Crystal, Space group, Case, Theory, Remark, Result
Sn5Pt3La2, Cmc21, "neutral Sn vacancy (VSn), Sn-rich growth conditions", ML-r²SCAN, -, formation energy 1.0 eV
CaTa2O6, Pbcn, -, "ML-HSE06, on the structure from r2SCAN", -, electronic permittivity in HSE06 3.9
Zn6LiSr2, P-3m1, -, ML-r²SCAN, -, formation energy -0.2 eV/atom
MnCd2S3, P42mc, -, ML-r2SCAN and HSE06, -, static dielectric constant 8
Ti2ScN3, P-3m1, -, "ML-r2SCAN, quasi-harmonic to first order", -, mean linear thermal expansion at 300 K by r2SCAN 7 10⁻⁶/K
melt-quenched amorphous Nb0.82Hf0.18O2.41, -, -, ML-r2SCAN+rVV10, a learned potential made the glass, density 4.9 g/cm³
Sc3RuC4 on top of ZnSe(001), -, -, ML-r2SCAN with HSE06 band edges, this method failed a lab check, electron barrier 0.5 eV
Zn2AgSbO4 (11-1) surface, C2/c, -, ML-r²SCAN, -, ionization potential 5.3 eV
KO2, C2/c, -, ML-r²SCAN, without LO-TO splitting, highest zone-center phonon 1108 cm-1
YN2, P6/mmm, -, ML-r²SCAN, -, bulk modulus 135 GPa
a-Ir23Y22Zr55, -, -, ML-r²SCAN, a learned potential made the glass; the modulus is about 15% above a fully relaxed glass's, Young's modulus 67 GPa
ZnCu2SiTe4, I-42m, "Rh substitutional on Si (RhSi), at the defect's most favorable μ limit", ML-r2SCAN+rVV10 with HSE06 band edges, further charges may be stable, formation energy with Fermi level in mid gap 2.0 eV